Estimates, from a fitted model

# ML-estimated energy gap [electronvolts]; ML-estimated thermal conductivity [W/m·K]; ML-estimated heat of formation [eV atom⁻¹]; ML-estimated Young modulus [GPa]
P1 S1 Zn1, 1.7 4.13 -0.61 90
Cs₀.₇₂Rb₂.₂₈Ru₂Cl₉, 1.6 0.78 -1.43 18.6
V₀.₁Cr₀.₉Br₃, 1.5 1.15 -1.02 27.5
Bi2P2SO11, 4.1 1.56 -1.88 86
MnCr2Se0.2S3.8, 1.6 3.71 -0.94 88
Al0.95Ga0.05As0.52Sb0.48, 1.6 12.5 -0.41 87
Co1 Cs2 P2 Te6, 1.0 0.72 -0.49 18.5
Ca1 Ni1 O7 V2, 2.1 2.87 -2.43 108
Cu1 S3 Sn1, 1.2 1.63 -0.45 53
Al₀.₅In₀.₅N, 2.9 27.5 -0.83 222
cubic Ho1 O6 Sb1 Sr2 (Fm-3m, No. 225), 4.1 2.85 -3.04 191
CdBi4Mn2S9, 1.0 0.81 -0.54 55
In₀.₆Ga₀.₄Te₀.₉₉, 0.48 0.87 -0.38 40.5
Zn0.04SnCd0.96As2, 0.29 5.2 -0.15 64
Gd₀.₅₄Sb₁.₄₆Te₃, 0.31 0.91 -0.50 49.0
Na2S0.25O0.75, 2.5 4.73 -1.38 59